{"formula": "lutetium borate (LuBO3)", "sg": "C2/c", "xc": "ML-PBE0", "static k value": 11.7}
{"formula": "Rb3GaO3", "sg": "C2/m", "xc": "ML-DFT-r2SCAN", "static k value": 9.0}
{"formula": "Ca5OS4", "sg": "R3", "xc": "ML-r²SCAN+rVV10", "static k value": 11.8}
{"formula": "Rb3SbO4", "sg": "I-42m", "xc": "ML-r²SCAN and r²SCAN+rVV10", "static k value": 6.6}
{"formula": "KLaTiO4", "sg": "P4/nmm", "xc": "ML-DFT-HSE06", "static k value": 24.3}
{"formula": "CdInAlSe4", "sg": "I-4", "xc": "ML-DFT-r2SCAN", "static k value": 9.3}
{"formula": "Na9ZnGeBi3Se12", "sg": "I-42d", "xc": "ML-r²SCAN and r²SCAN+rVV10", "static k value": 16.7}
{"formula": "SrSn3S4", "sg": "Pm", "xc": "ML-r²SCAN and r²SCAN+rVV10", "static k value": 30.2}
{"formula": "ScGaO3", "sg": "R-3c", "xc": "ML-r²SCAN0", "static k value": 19.0}
{"formula": "ZnScGaO4", "sg": "P-3", "xc": "ML-DFT-r2SCAN", "static k value": 11.6}
{"formula": "Ag3NbS4", "sg": "P-43m", "xc": "ML-r²SCAN and r²SCAN+rVV10", "static k value": 5.11}
{"formula": "RbNaWS4", "sg": "P21/m", "xc": "ML-r²SCAN and r²SCAN+rVV10", "static k value": 7.2}
{"formula": "LiMgTlIrF10", "sg": "P-1", "xc": "ML-r²SCAN and HSE06", "static k value": 6.23}
{"formula": "Lu16Zr15SnO56", "sg": "Cm", "xc": "ML-DFT-r2SCAN", "static k value": 17.5}
{"formula": "MgMnS2", "sg": "I-42d", "xc": "ML-HSEsol", "static k value": 6.8}
{"formula": "MnSbO3", "sg": "P-1", "xc": "ML-r²SCAN+U and HSE06", "static k value": 16.9}